Estimated by a model fitted to DFT

4H-SiC, nearest-neighbor pair of a Sr_C substitution and a S_C substitution
functional: ML-estimated HSE06
remark: shallow levels aren't counted
energy of the +1/0 transition above the valence band top: 1.63 eV

alpha-Al2O3 [R-3c], first-neighbour pair formed by interstitial Ni and the Sn-on-Al substitution
functional: estimated HSE06
binding energy evaluated at the conduction band's bottom: 0.85 eV

monoclinic ZrO2, W substituting for Zr beside a Li_Zr substitution
functional: ML-predicted HSE06
binding energy (positive if they attract) (between neutral defects): 4.59 eV

ferroelectric orthorhombic HfO2, O vacancy paired with Ni at an interstitial site at nearest-neighbour distance
functional: ML-estimated HSE06
stabilization energy of the pair in v_O(-1) + Ni_i(-1) → v_O–Ni_i(-2): 1.44 eV